crystal & symmetry & system & functional & remark & result \\
\hline
layered perovskite Ca3Ti2O7 & - & F incorporated on the O sublattice (FO) & ML-r²SCAN with HSE06 band edges & further charges may be stable & ε(+/0) − Ev 4.01 eV \\
MgSO3·5H2O & Cm & H migration by the vacancy mechanism, charge: 2, path: the easiest & ML-HSE06 on a learned potential's paths & - & diffusion energy barrier 0.51 eV \\
TlBrO3 & I-42m & - & ML-r2SCAN & - & effective mass of holes 1.95 m0 \\
Al0.125Ga0.875As0.625Sb0.375/In0.4375Al0.5625As0.625P0.375 interface on a (001) InP substrate & - & - & ML-HSE06 + SOC & this method failed a lab check & conduction band offset (In0.4375Al0.5625As0.625P0.375 relative to Al0.125Ga0.875As0.625Sb0.375) 0.27 eV \\
GaAsSe glass (atomic ratio Ga:As:Se = 19:10:71) & - & - & an ML model of a learned potential & - & dens. 4.40 g/cm3 \\
Cr15Pt12C2 & Fm-3m & paired Cr-on-C and C-on-Cr antisites, charge: 0 & ML-r2SCAN & - & formation energy of a close antisite pair 2.81 eV \\
SrMgZnCdSe4 & R3m & - & ML-r²SCAN+rVV10 & - & effective mass of holes 0.97 m0 \\
Fe3Ir8 & C2/m & - & ML-r2SCAN & - & ρ(300 K) 42.9 uOhm cm \\